Calculated results with some random noise added

Within approximate HSE06, the O–O complex (O_i–O_i) in monoclinic HfO2 (remark: O_i–O_i(0) is lower with its parts further apart) is found to have a (+1/0) CTL above the VBM of 0.76 eV.